Estimated by a model fitted to DFT

monoclinic hafnium oxide, Sr_Hf-Mn_i
functional: surrogate HSE06
remark: shallow levels aren't counted
(3-/2-) triple acceptor level below the conduction band: 0.77 eV

zincblende gallium arsenide (F-43m, no. 216), La_Ga-Be_i
functional: estimated HSE06
E_bind (La_Ga^{0} + Be_i^{2+} → (La_Ga–Be_i)^{2+}, positive means attraction): 0.29 eV

zincblende SiGe, Br_Ge-O_i, an ordered alloy
functional: ML-HSE06
E_bind (Br_Ge^{1-} + O_i^{0} → (Br_Ge–O_i)^{1-}, positive means attraction): 0.55 eV

anatase titanium dioxide (I4_1/amd, no. 141), vacancy-mediated Y diffusion on the Ti sublattice, q=-5
functional: ML-predicted HSE06
migration barrier: 2.3 eV

quartz (silica) (P3_221, no. 154), P_Si-Li_i
functional: ML-predicted HSE06
E_bind (P_Si^{1-} + Li_i^{1+} → (P_Si–Li_i)^{0}, positive means attraction): 2.1 eV

diamond cubic silicon (Fd-3m, no. 227), V_Si-Na_i
functional: ML-predicted HSE06
E_bind (neutral defects, positive means attraction): 1.45 eV

β-Ga2O3 (C2/m), In on Ga's site next to Se on O's site
functional: ML-HSE06
remark: shallow levels aren't counted
(0/2+) transition level above the valence band: 1.43 eV

β-silicon nitride, Re_Si-Sn_Si
functional: ML-predicted HSE06
remark: shallow levels aren't counted
(1-/0) acceptor level above the valence band: 3.86 eV

rutile germanium dioxide (P4_2/mnm, no. 136), interstitial B (B_i) diffusion, q=+3
functional: surrogate r²SCAN
migration barrier: 0.9 eV

wurtzite gallium nitride, Be_Ga-Ga_i
functional: ML-predicted HSE06
remark: shallow levels aren't counted
(0/2+) transition level above the valence band: 2.94 eV

monoclinic zirconia (P2_1/c, no. 14), F_O-W_Zr
functional: surrogate HSE06
remark: shallow levels aren't counted
(1+/2+) double donor level above the valence band: 3.28 eV

4H-silicon carbide, Be_i-N_i
functional: ML-estimated HSE06
E_bind (neutral defects, positive means attraction): 2.13 eV

wurtzite aluminum nitride (P6_3mc, no. 186), N_i-Ni_i
functional: estimated HSE06
E_bind (N_i^{3-} + Ni_i^{0} → (N_i–Ni_i)^{3-}, positive means attraction): 1.09 eV

cubic aluminum arsenide, F_As-Ta_Al
functional: ML-HSE06
E_bind (Fermi energy at the valence band edge, positive means attraction): -1.05 eV

bixbyite indium oxide (Ia-3, no. 206), interstitial Ga (Ga_i) diffusion, q=+1
functional: estimated HSE06
migration barrier: 1.07 eV

BAs (F-43m), Zr migration by the interstitial mechanism, zinc-blende, charge 0
functional: ML-predicted r²SCAN
migration barrier: 2.71 eV

θ-alumina (C2/m, no. 12), vacancy-mediated Na diffusion on the Al sublattice, q=-5
functional: surrogate HSE06
migration barrier: 2.71 eV

rhombohedral perovskite lanthanum aluminate, Cu_La-Ga_Al
functional: estimated HSE06
E_bind (neutral defects, positive means attraction): 0.18 eV

cubic Y2O3 (Ia-3), Ge on Y's site next to interstitial Fe
functional: ML-estimated HSE06
remark: shallow levels aren't counted
(3-/2-) triple acceptor level above the valence band: 5.22 eV

IGZO (P2/m, no. 10), Al_Ga-Sb_Ga, an ordered alloy
functional: surrogate HSE06
E_bind (Fermi energy at the valence band edge, positive means attraction): 0.05 eV

rocksalt titanium nitride (Fm-3m, no. 225), vacancy-mediated Cu diffusion on the N sublattice
functional: ML-r²SCAN
migration barrier: 3.28 eV

2H-tungsten diselenide (P6_3/mmc, no. 194), As_Se-Hf_W
functional: ML-estimated HSE06
remark: shallow levels aren't counted
(3-/2-) triple acceptor level above the valence band: 1.22 eV

zircon-type ZrSiO4, Sr_Si-Zn_Si
functional: ML-estimated HSE06
remark: shallow levels aren't counted
(3-/2-) triple acceptor level above the valence band: 2.73 eV

zircon-type hafnium silicate, Be_Hf-Mn_Si
functional: ML-HSE06
remark: shallow levels aren't counted
(1-/0) acceptor level above the valence band: 1.37 eV

ordered ferroelectric HZO (Pc, no. 7), interstitial Mn (Mn_i) diffusion, q=+4
functional: ML-r²SCAN
migration barrier: 2.38 eV

sphalerite zinc selenide, F_Se-K_i
functional: ML-estimated HSE06
E_bind (F_Se^{1+} + K_i^{1+} → (F_Se–K_i)^{2+}, positive means attraction): -0.12 eV

bcc molybdenum (Im-3m, no. 229), vacancy-mediated In diffusion on the Mo sublattice
functional: ML-estimated r²SCAN
migration barrier: 1.7 eV

3C-gallium phosphide, Sn_Ga-V_P
functional: estimated HSE06
remark: shallow levels aren't counted
(2-/1-) double acceptor level above the valence band: 1.71 eV

cubic calcium fluoride, Li_Ca-Co_i
functional: ML-HSE06
E_bind (Li_Ca^{1-} + Co_i^{1-} → (Li_Ca–Co_i)^{2-}, positive means attraction): 0 eV

cubic scandium oxide, F_O-C_i
functional: ML-predicted HSE06
remark: shallow levels aren't counted
(1-/1+) transition level below the conduction band: 2.14 eV

CdTe (F-43m), Cr migration by the interstitial mechanism, zinc-blende, charge +2
functional: ML-estimated r²SCAN
migration barrier: 0.61 eV

wurtzite zinc oxide, Ge_Zn-Zr_Zn
functional: ML-predicted HSE06
E_bind (Fermi energy at the conduction band edge, positive means attraction): 0.41 eV